{"compound": "trigonal Li4Cd2P2Se", "space_group": "No. 164", "system": "(0001)-oriented surface, from the bulk band edges", "method": "ML-HSE", "ionisation energy [eV]": 3.84}